Estimated by a model fitted to DFT

- Mo2N (001) deposited on CsAu (100): ML-predicted r²SCAN+rVV10 (remark: this method failed a lab check: work of separation) work of separation 1.5 J/m²
- TiN (100) deposited on GeSb2Te4 (0001): ML-predicted r²SCAN+rVV10 (remark: this method failed a lab check: work of separation) work of separation 0.6 J/m²
- P6222 NbGe2(10-10) on Immm K2PtS2(001): ML-predicted r²SCAN+rVV10 (remark: this method failed a lab check: work of separation) work of separation 1 J/m²
- TaN (10-10) (P-6m2) deposited on NbPd3 (101): ML-predicted r²SCAN+rVV10 work of separation 3.3 J/m²
- TiAl3 (001) deposited on In (001): ML-predicted r²SCAN+rVV10 work of separation 2.1 J/m²
- Ta5N6 (0001) deposited on rhombohedral Ga2O3 (10-11): ML-predicted r²SCAN+rVV10 (remark: this method failed a lab check: work of separation) work of separation 3.4 J/m²
- tetragonal ZrO2 (001) deposited on ScAlN2 (010) [wurtzite (10-10)]: ML-predicted r²SCAN+rVV10 work of separation 2.1 J/m²
- NaBr (100) deposited on cubic GeTe (110): ML-predicted r²SCAN+rVV10 work of separation 0.3 J/m²
- Al-terminated 211 MAX-type Ta2AlC (0001) covered by Zn (0001): ML-predicted r²SCAN+rVV10 (remark: this method has passed no lab check, and failed one on pairs that react) work of separation 2 J/m²
- Pt (111) deposited on ScB2 (11-20): ML-predicted r²SCAN+rVV10 work of separation 5.3 J/m²
- Pm-3m PdCu3(100) on Pnma Pt2Ge3(100): ML-predicted r²SCAN+rVV10 work of separation 2.9 J/m²
- Fd-3m LiGa(111) on P6/mmm YGa2(10-11): ML-predicted r²SCAN+rVV10 work of separation 1.3 J/m²
- TbAs (100) deposited on SiSe2 (010): ML-predicted r²SCAN+rVV10 (remark: this method failed a lab check: work of separation) work of separation 0.4 J/m²
- I4/mmm TiAl3(001) on I4mm BaSrTi2O6(110) [perovskite (100)]: ML-predicted r²SCAN+rVV10 (remark: this method failed a lab check: work of separation) work of separation 2.6 J/m²
- CoPt (100) deposited on ZrOS (100): ML-predicted r²SCAN+rVV10 (remark: this method failed a lab check: work of separation) work of separation 2.3 J/m²
- VNi3 (001) deposited on AlInN2 (110) [wurtzite (10-10)]: ML-predicted r²SCAN+rVV10 (remark: this method failed a lab check: work of separation) work of separation 2.9 J/m²
- C (0001) (graphite type) covered by Cu3Au (111): ML-predicted r²SCAN+rVV10 (remark: this method failed its lab check) work of separation 0.4 J/m²
- orthorhombic perovskite-type NaTaO3 (001) covered by Mo (110): ML-predicted r²SCAN+rVV10 (remark: this method failed a lab check: a work of adhesion's change between two substrates) work of separation 1.9 J/m²
- V2B3 (010) deposited on ZnGa2Te4 (100): ML-predicted r²SCAN+rVV10 (remark: this method failed a lab check: work of separation) work of separation 1.9 J/m²
- Ni3B (001) deposited on BeO (10-10): ML-predicted r²SCAN+rVV10 (remark: this method failed a lab check: work of separation) work of separation 1.2 J/m²
- MgO (100) deposited on CuRhO2 (01-12): ML-predicted r²SCAN+rVV10 work of separation 2.1 J/m²
- V3Ge (100) deposited on Ag3PS4 (100): ML-predicted r²SCAN+rVV10 (remark: this method failed a lab check: work of separation) work of separation 2.7 J/m²
- SmRh (110) deposited on hexagonal CdSe (11-20): ML-predicted r²SCAN+rVV10 (remark: this method failed a lab check: work of separation) work of separation 1.5 J/m²
- MgV2O6 (001) deposited on ZrS2 (0001): ML-predicted r²SCAN+rVV10 work of separation 0.3 J/m²
- BaMoO3 (100) deposited on TiSi2 (010) (Cmcm): ML-predicted r²SCAN+rVV10 work of separation 2.9 J/m²
- Pt3Ge (101) deposited on Co2MnGa (110): ML-predicted r²SCAN+rVV10 work of separation 3.7 J/m²
- YRh2 (100) deposited on ZnTe (100): ML-predicted r²SCAN+rVV10 (remark: this method failed a lab check: work of separation) work of separation 1.8 J/m²
- Ni3Si (110) deposited on Sr4P2O (101): ML-predicted r²SCAN+rVV10 (remark: this method failed a lab check: work of separation) work of separation 2.2 J/m²
- VTc (111) deposited on hexagonal NbN (10-11): ML-predicted r²SCAN+rVV10 work of separation 4.8 J/m²
- Ga(010) on ZnTiO3(0001) (ilmenite structure): ML-predicted r²SCAN+rVV10 (remark: this method failed a lab check: a work of adhesion's change between two substrates) work of separation 1 J/m²
- Cmcm ScGe(111) on C2/m Ta2Te3(20-1): ML-predicted r²SCAN+rVV10 work of separation 0.7 J/m²
- MgGeP2 (100) deposited on CuAlS2 (101): ML-predicted r²SCAN+rVV10 work of separation 0.7 J/m²